BaGe3Se4: ML-estimated polycrystalline Young's modulus = 40.9 GPa
Ti0.66Ta0.33V0.01C0.4Ge0.6: ML-estimated polycrystalline Young's modulus = 274 GPa
HfZrScTaC4: ML-estimated polycrystalline Young's modulus = 394 GPa
Al5Si4: ML-estimated polycrystalline Young's modulus = 107 GPa